{"compound": "tetragonal Ta4Nb4Pd", "space_group": "I4/mmm", "method": "ML-r²SCAN", "bulk modulus [GPa]": 197}
{"compound": "InxGa1−xAs (x = 0.875)–ZnS1−xTex (x = 0.375) heterointerface, coherently strained to (001)-oriented GaAs", "method": "ML-HSE06 with spin–orbit coupling", "remark": "this method failed a lab check", "electron barrier from the first layer into the second [eV]": 0.9}
{"compound": "tetragonal Mg2SnGeP4", "space_group": "I-4", "system": "nickel substituting for tin (NiSn)", "method": "ML-r²SCAN with HSE06 band edges", "remark": "further charges may be stable", "transition level above valence band (0/-1) [eV]": 0.8}
{"compound": "Y2S3", "space_group": "P1", "system": "S vacancy, in the growth that favours it most", "method": "ML-r²SCAN with HSE06 band edges", "remark": "further charges may be stable", "formation energy with Fermi level in mid gap [eV]": 0.4}